Estimated by a model fitted to DFT

compound & method & remark & result \\
\hline
NbAs2(20-1)/ZrB2(0001) junction & surrogate r2SCAN+rVV10 & - & ideal work of separation (W_sep) 3.84 J m-2 \\
P4/mbm Mo3B2(110) on P-3m1 CaMg2As2(10-11) & surrogate r2SCAN+rVV10 & this method failed a lab check: work of separation & ideal work of separation (W_sep) 1.75 J m-2 \\
ZnAl2Te4(100)/cubic CdSe(100) junction & surrogate r2SCAN+rVV10 & - & ideal work of separation (W_sep) 1.51 J m-2 \\
Fm-3m Al(111) on R-3 MgPdF6(0001) & surrogate r2SCAN+rVV10 & this method failed a lab check: work of separation & ideal work of separation (W_sep) 4.6 J m-2 \\
Pd3B(001)/TiC(100) junction & surrogate r2SCAN+rVV10 & - & ideal work of separation (W_sep) 2.41 J m-2 \\
RuAl(110)/PbClF(001) junction & surrogate r2SCAN+rVV10 & this method failed a lab check: work of separation & ideal work of separation (W_sep) 0.76 J m-2 \\
NbSi2(10-10)/MgB2(0001) junction & surrogate r2SCAN+rVV10 & - & ideal work of separation (W_sep) 4.12 J m-2 \\
Pm-3m LaPd3(110) on P21/c Ca3WO6(10-1) & surrogate r2SCAN+rVV10 & this method failed a lab check: work of separation & ideal work of separation (W_sep) 1.93 J m-2 \\
P63/mmc Os(0001) on Immm Li2PdO2(001) & surrogate r2SCAN+rVV10 & this method failed a lab check: work of separation & ideal work of separation (W_sep) 0.99 J m-2 \\
Pb(111) on Sr-ended SrHfO3(010) (orthorhombic perovskite structure) & surrogate r2SCAN+rVV10 & this method failed a lab check: a work of adhesion's change between two substrates & separation work 0.57 J m-2 \\
CoGe2(111)/ScF3(110) junction & surrogate r2SCAN+rVV10 & this method failed a lab check: work of separation & ideal work of separation (W_sep) 0.31 J m-2 \\
HfSi(210)/Zr3GeO8(001) junction & surrogate r2SCAN+rVV10 & this method failed a lab check: work of separation & ideal work of separation (W_sep) 1.98 J m-2 \\
Nb(100)/ScAl3(100) junction & surrogate r2SCAN+rVV10 & - & ideal work of separation (W_sep) 3.6 J m-2 \\
Fm-3m ScAs(100) on P212121 BeO2H2(011) & surrogate r2SCAN+rVV10 & this method failed a lab check: work of separation & ideal work of separation (W_sep) 0.64 J m-2 \\
Pnma MoGe2(101) on P42/mnm TiO2(110) & surrogate r2SCAN+rVV10 & this method failed a lab check: work of separation & ideal work of separation (W_sep) 1.02 J m-2 \\
C2/m Sr2Ru3O10(100) on Pm-3m ScAl3(110) & surrogate r2SCAN+rVV10 & - & ideal work of separation (W_sep) 3.5 J m-2 \\
WN(0001)/trigonal GeO2(10-11) junction & surrogate r2SCAN+rVV10 & this method failed a lab check: work of separation & ideal work of separation (W_sep) 2.7 J m-2 \\
Ca2AsI(0001)/LiNbO3(11-20) junction & surrogate r2SCAN+rVV10 & - & ideal work of separation (W_sep) 0.29 J m-2 \\
FePd(001)/trigonal GeO2(10-11) junction & surrogate r2SCAN+rVV10 & this method failed a lab check: work of separation & ideal work of separation (W_sep) 2.79 J m-2 \\
MgTe(11-20)/PrAlO3(01-12) junction & surrogate r2SCAN+rVV10 & - & ideal work of separation (W_sep) 1.25 J m-2 \\
TaSi2(0001)/La4Ti3O12(0001) junction & surrogate r2SCAN+rVV10 & this method failed a lab check: work of separation & ideal work of separation (W_sep) 1.27 J m-2 \\
Im-3m Fe(100) on P-3m1 Pr2O2S(01-11) & surrogate r2SCAN+rVV10 & this method failed a lab check: work of separation & ideal work of separation (W_sep) 1.53 J m-2 \\
V2AlC(0001)/LaPb3(111) junction & surrogate r2SCAN+rVV10 & - & ideal work of separation (W_sep) 2.92 J m-2 \\
RuO2(101)/SrAgP(10-10) junction & surrogate r2SCAN+rVV10 & this method failed a lab check: work of separation & ideal work of separation (W_sep) 0.84 J m-2 \\